Surrogate-model predictions

- ferroelectric orthorhombic HfO2, Re on Hf's site next to Zr on Hf's site: ML-predicted HSE06 association energy for Re_Hf(-4) + Zr_Hf(0) → Re_Hf–Zr_Hf(-4) 0.15 eV
- 4H-SiC, Al_C-F_C complex: estimated HSE06 binding energy (positive if they attract) (between neutral defects) 3.28 eV
- InGaZnO4 (space group P2/m), nearest-neighbor pair of a F atom at an interstitial site and Nb in place of one In atom, an ordered alloy: ML-predicted HSE06 energy released by the reaction Nb_In(+2) + F_i(0) → Nb_In–F_i(+2) 0.24 eV
- wurtzite BeO (space group P63mc), first-neighbour pair formed by Y at a site normally held by Be and a vacancy left by a missing Be atom: estimated HSE06 energy gain upon Y_Be(-1) + v_Be(-2) → Y_Be–v_Be(-3) 0.08 eV
- HfZrO4 (space group Pc), nearest-neighbour pair of one Sr atom in place of a host Hf atom and an extra Fe atom between lattice sites, an ordered alloy: estimated HSE06 energy released by the reaction Sr_Hf(-2) + Fe_i(+3) → Sr_Hf–Fe_i(+1) 1.46 eV
- zircon-type HfSiO4, Nb on Si's site next to W on Si's site: surrogate HSE06 binding energy associated with Nb_Si(+1) + W_Si(+1) → Nb_Si–W_Si(+2) -0.15 eV
- zinc-blende GaAs, P on As's site next to interstitial H: ML-estimated HSE06 binding energy of the neutral pair 0.46 eV
- beta-Ga2O3 (space group C2/m), F at a site normally held by O directly beside the Re-on-Ga substitution: surrogate HSE06 Fermi-level-dependent binding energy at mid-gap -0.93 eV
- corundum (Al2O3), single As atom replacing O next to Mn occupying one Al site: ML-HSE06 binding energy (positive if they attract) (As_O(+3) + Mn_Al(+2) → As_O–Mn_Al(+5)) -0.19 eV
- β-Si3N4, Sr at a site normally held by Si in the first coordination shell of one Sn atom in place of a host Si atom: estimated HSE06 binding energy of the complex formed via Sn_Si(0) + Sr_Si(0) → Sn_Si–Sr_Si(0) 0.4 eV
- ceria (CeO2) (space group Fm-3m), complex of the Ga_Ce substitutional defect and the V_O defect at nearest-neighbour separation: surrogate HSE06 binding energy in the neutral charge state 3.02 eV
- germanium, Ba on Ge's site next to S on Ge's site: surrogate HSE06 association energy for Ba_Ge(0) + S_Ge(+2) → Ba_Ge–S_Ge(+2) 1.82 eV